Values estimated by a neural network for materials that may not exist (not simulated directly)

We ran ML-r2SCAN+U on Sr2ZrMoO6 (strontium zirconium molybdenum oxide) (P2_1/c, monoclinic) and found that its vibrational free energy at 100 K is 55.3 meV per atom.

We ran ML-r2SCAN on Ni10GeMo2As (P-3m1, trigonal) and found that its longitudinal sound velocity vL is 5.85 km/s.

We ran ML-r2SCAN on Ba2Mg intermetallic (P4/mmm, tetragonal) and found that its B/G ratio is 1.48.

We ran ML-r2SCAN+rVV10 and r2SCAN on Ca2SnSiAs4 (I-4, tetragonal) and found that its (k_t²)_max is 8.38 %.

We ran ML-r2SCAN+rVV10 on ScWAs3 (scandium tungsten arsenide) (Cm, monoclinic) and found that its Im ε_inter at ħω = 0.5 eV is 24.2.

We ran ML-r2SCAN on PuAuC (P-6m2) and found that its width of the energy range where the principal components of Re ε differ in sign is 0.000 eV.

When Ni8In2Sn (Immm) is calculated with ML-r2SCAN, the lowest Drude plasma frequency is 3.56 eV.

When the (201) surface plane of Sc2HfO5 (scandium hafnium oxide) (C2/c, monoclinic) (from the bulk band edges) is calculated with ML-HSE06, the electron affinity χ is 1.65 eV.

We ran ML-r2SCAN on TaZr2N (C2/m) and found that its 13 component of the elastic stiffness tensor in Voigt notation is 109 GPa.

When O_i in Gd(IO3)3 (P2_1/c, monoclinic) is calculated with ML-HSE06 (remark: further charges may be stable), the donor ionization energy (0/+) is 3.41 eV.

When Pr2CuSnO6 (praseodymium copper tin oxide) (P2_1/m, monoclinic) is calculated with ML-r2SCAN, the zero-point energy (ZPE) is 57.5 meV per atom.

When Ca3Mg5Ag intermetallic (P-62m, hexagonal) is calculated with ML-r2SCAN, the Im ε_inter at ħω = 0.5 eV is 94.

When the (021) surface plane of BaPdTe2O6 (Cmmm, orthorhombic) (from the bulk band edges) is calculated with ML-r2SCAN, the electron affinity χ is 3.45 eV.

We ran ML-r2SCAN on MgAuSn (F-43m) and found that its heat capacity per unit mass at constant volume and 298 K is 0.209 J/g·K.

When Ag3Sb2AlSe6 (I-4, tetragonal) is calculated with ML-r2SCAN, the magnitude of dh is 0.37 pC/N.

When BaCaIrO4 (I4mm) is calculated with ML-r2SCAN, the Im ε_inter at ħω = 3 eV is 1.81.

When ordered In0.75Ga1.25O3 (Ia-3d, cubic) is calculated with ML-r2SCAN+U, the zero-point energy (ZPE) is 66.9 meV per atom.

When SrMg4Zn5 intermetallic (P4/mmm, tetragonal) is calculated with ML-r2SCAN, the Im ε_inter at ħω = 3 eV is 6.61.

When vanadium on the Sb site in Sb4O3S3 (Pmc2_1, orthorhombic) is calculated with ML-r2SCAN+rVV10, against HSE06's band edges, the distance of the deepest charge transition level from the closer band edge is 0.83 eV.

We ran ML-r2SCAN+rVV10 on Cs2NpBr4Cl2 (C2/m) and found that its splitting between the lowest CB and the next like-spin CB is 0.02 eV.

We ran ML-r2SCAN+rVV10 with HSE06 band edges on F_Se in SrTeSe2 (Pm, monoclinic) (at the defect's most favorable μ limit) (remark: further charges may be stable) and found that its defect formation energy of the +1 charge state for EF at the valence band edge is 0.88 eV.

When AgBeAuO4 (silver beryllium gold oxide) (P-4m2, tetragonal) is calculated with ML-r2SCAN+rVV10 shifted to the HSE06 gap, the predicted absorption onset energy minus bandgap is 0.242 eV.

When MgPtGa2 intermetallic (Cmcm, orthorhombic) is calculated with ML-r2SCAN, the 13 component of the elastic stiffness tensor in Voigt notation is 91 GPa.

When La3Mg2In9 intermetallic (Immm, orthorhombic) is calculated with ML-r2SCAN, the ratio of absorption cross-section to particle volume for a small sphere suspended in water at wavelengths of 400 to 700 nm is 12.6 μm²/μm³.